# ML estimates for real and hypothetical materials (not first-principles results)

Q: What does ML-r²SCAN with HSE06 band edges give for the point defect Na(Se) in NaAgSc2Se4 in R-3m, No. 166 (remark: further charges may be stable)?
A: The transition level above valence band (0/-1) is 1.57 eV.